Estimated by a model fitted to DFT

{"compound": "monoclinic HfO2", "space_group": "P21/c", "system": "vacancy of O next to interstitial Li", "method": "ML-HSE06", "binding energy (positive if they attract) (Fermi level at the host's own trapped hole's level) [eV]": -0.17}
{"compound": "α-quartz SiO2", "space_group": "P3221", "system": "P on O's site next to Sn on Si's site", "method": "surrogate HSE06", "binding energy (positive if they attract) (P_O(-1) + Sn_Si(0) → P_O–Sn_Si(-1)) [eV]": 1.36}